A fitted model's guesses for possibly hypothetical materials:

| Formula | Space group | Functional | Predicted least direct gap [eV] |
|---|---|---|---|
| BaYZn₃AlO₇ | P6₃mc | ML-HSE06 | 4.29 |
| Rb₂NaLiO₂ | Ibam | ML-HSE06 | 4.11 |
| KGdOF₂ | Pnma | ML-HSE06 | 5.86 |
| Ba₄Ra₆As₂Rh₃I₅ | Cm | ML-HSE06 | 1.52 |